Estimated by a model fitted to DFT

ML-predicted r2SCAN+rVV10 run on Fd-3m YPt2(100) on Pa-3 RuSe2(100) (remark: this method failed a lab check: work of separation) finished: interface separation energy = 2.02 J m-2
ML-predicted r2SCAN+rVV10 run on γ-Ni(110)/cubic BeSe(111)A interface (remark: this method failed a lab check: work of separation) finished: interface separation energy = 2.01 J m-2
ML-predicted r2SCAN+rVV10 run on cubic PtSn2(110)/tetragonal TiAl3(001) interface finished: interface separation energy = 2.34 J m-2
ML-predicted r2SCAN+rVV10 run on Pm-3n V3Si(111) on Fd-3m YNi2(111) finished: interface separation energy = 3.44 J m-2
ML-predicted r2SCAN+rVV10 run on P63/mmc Be(10-11) on Fm-3m TiN(100) finished: interface separation energy = 1.92 J m-2
ML-predicted r2SCAN+rVV10 run on VSi-terminated A15-type V3Si(001)–Zr(0001) interface (remark: this method has passed no lab check, and failed one on pairs that react) finished: work of interfacial separation per unit area = 4.23 J m-2
ML-predicted r2SCAN+rVV10 run on orthorhombic Rh2O3(010)/rhombohedral NdAlO3(11-20) interface finished: interface separation energy = 2.45 J m-2
ML-predicted r2SCAN+rVV10 run on Pm-3m HfRu(100) on Cmcm HfSi2(001) finished: interface separation energy = 4.4 J m-2
ML-predicted r2SCAN+rVV10 run on body-centered cubic Mo(100)/tetragonal Mo2B(101) interface finished: interface separation energy = 5.59 J m-2
ML-predicted r2SCAN+rVV10 run on orthorhombic Ag3PS4(010)/orthorhombic Ag3AsS4(010) interface finished: interface separation energy = 0.62 J m-2
ML-predicted r2SCAN+rVV10 run on cubic Cs2TeBr6(100)/tetragonal Sr2ZnN2(001) interface finished: interface separation energy = 0.24 J m-2
ML-predicted r2SCAN+rVV10 run on B2 NdZn(111)/monoclinic TaAs2(20-1) interface finished: interface separation energy = 2.5 J m-2
ML-predicted r2SCAN+rVV10 run on TiSi-terminated Mn5Si3-type Ti5Si3(0001)–Bi(0001) interface (remark: this method has passed no lab check, and failed one on pairs that react) finished: work of interfacial separation per unit area = 1.22 J m-2
ML-predicted r2SCAN+rVV10 run on face-centered cubic Pt(111)/hexagonal Ti2GaC(0001) interface finished: interface separation energy = 6.16 J m-2
ML-predicted r2SCAN+rVV10 run on orthorhombic Sr2Sn(001)/orthorhombic CaZrO3(010) interface finished: interface separation energy = 1.13 J m-2
ML-predicted r2SCAN+rVV10 run on Fe(110) on LaInO3(100) (orthorhombic perovskite structure) (remark: this method failed a lab check: a work of adhesion's change between two substrates) finished: work of interfacial separation per unit area = 2.08 J m-2
ML-predicted r2SCAN+rVV10 run on cubic KZnF3(100)/cubic BaSnO3(110) interface finished: interface separation energy = 1.62 J m-2
ML-predicted r2SCAN+rVV10 run on tetragonal RbN3(001)/cubic SrS(100) interface finished: interface separation energy = 0.46 J m-2
ML-predicted r2SCAN+rVV10 run on trigonal Co2AlSi2(0001)/monoclinic Ga2Se3(010) interface (remark: this method failed a lab check: work of separation) finished: interface separation energy = 0.77 J m-2
ML-predicted r2SCAN+rVV10 run on cubic NbO(110)/orthorhombic SnS(100) interface (remark: this method failed a lab check: work of separation) finished: interface separation energy = 0.78 J m-2
ML-predicted r2SCAN+rVV10 run on cubic ScPt(110)/1:2 ordered perovskite Ba3MgNb2O9(11-20) interface (remark: this method failed a lab check: work of separation) finished: interface separation energy = 1.76 J m-2
ML-predicted r2SCAN+rVV10 run on cubic YZn(111)/cubic InAs(100) interface (remark: this method failed a lab check: work of separation) finished: interface separation energy = 2.74 J m-2
ML-predicted r2SCAN+rVV10 run on cubic Xe(111)/cubic InAs(110) interface finished: interface separation energy = 0.17 J m-2
ML-predicted r2SCAN+rVV10 run on Fm-3m Pd(100) on Pnma YScO3(100) (remark: this method failed a lab check: work of separation) finished: interface separation energy = 1.7 J m-2
ML-predicted r2SCAN+rVV10 run on orthorhombic perovskite SrNbO3(010)/cubic MgS(100) interface (remark: this method failed a lab check: work of separation) finished: interface separation energy = 0.99 J m-2
ML-predicted r2SCAN+rVV10 run on cubic LaS(100)/CsCl-type VTc(100) interface finished: interface separation energy = 2.5 J m-2
ML-predicted r2SCAN+rVV10 run on cubic CaO(100)/cubic Li2Te(111) interface finished: interface separation energy = 0.63 J m-2
ML-predicted r2SCAN+rVV10 run on C2/m Pt3Si(11-1) on Pm-3m CuAu3(110) finished: interface separation energy = 2.91 J m-2
ML-predicted r2SCAN+rVV10 run on monoclinic B4C(010)/cubic Si(110) interface finished: interface separation energy = 3.46 J m-2
ML-predicted r2SCAN+rVV10 run on R-3m As(0001) on R-3c NaNO3(0001) (remark: this method failed a lab check: work of separation) finished: interface separation energy = 0.2 J m-2
ML-predicted r2SCAN+rVV10 run on rhombohedral Ni3Se2(01-12)/tetragonal Ba2ZnN2(110) interface (remark: this method failed a lab check: work of separation) finished: interface separation energy = 0.67 J m-2
ML-predicted r2SCAN+rVV10 run on Fm-3m Al(110) on R-3c Ni3C(11-23) finished: interface separation energy = 3.55 J m-2